According to ML-r2SCAN+rVV10, triclinic BaCeCuSe3 (P-1, triclinic) has a hole effective mass m_h* of 13.5 m₀. At the ML-DFT-r2SCAN level, rhombohedral Hf4RuN6 (R-3c, rhombohedral) (remark: without LO-TO splitting) shows a highest optical phonon frequency at Γ of 701 1/cm. According to ML-r2SCAN+rVV10, tin(101) deposited on magnesium germanide (111) (remark: this method failed a lab check) has an ideal work of separation of 0.90 J m-2. According to ML-DFT-r2SCAN, triclinic GdHP4O12 (P-1, triclinic) has a hole effective mass m_h* of 19.8 m₀. At the ML-r2SCAN+rVV10 with HSE06 band edges level, cadmium(0001) in contact with strontium fluoride (110) shows an electron injection barrier of 3.66 eV. At the ML-r2SCAN+rVV10 level, amorphous Ga49Zn30W21 oxide (remark: a learned potential made the glass) shows a density (d) of 5.59 g/cc. According to ML-r2SCAN+rVV10 with HSE06 band edges, sodium telluride (111) covered by titanium aluminide (101) (remark: this method failed a lab check) has an electron injection barrier of 0.44 eV. At the ML-DFT-r2SCAN level, the (113) facet of tetragonal Ca10Dy9Al12In6 (P-4m2, tetragonal) shows a surface energy of 1.04 J m-2. At the ML-r2SCAN+rVV10 level, orthorhombic MnB (Cmcm, orthorhombic) shows a predicted band gap of 0.00 eV. At the ML-DFT-r2SCAN level, amorphous Fe41B47Co12 (remark: a learned potential made the glass) shows an energy of formation from the elements of -0.03 eV per atom. At the ML-DFT-r2SCAN level, a neutral Zr vacancy in Zr4Pt4InSn3 (P-43m) (Zr-rich) shows a formation enthalpy of 3.71 eV. According to ML-r2SCAN+rVV10, amorphous Ta52Hf28Si11Al9 oxide (remark: a learned potential made the glass) has a tensile modulus of 100 GPa.